Machine-learning estimates, not calculations

| Formula | Theory | Work of separation [J/m²] |
|---|---|---|
| Ti2InN(0001)/copper dialuminide (110) | ML-r²SCAN+rVV10 | 3.63 |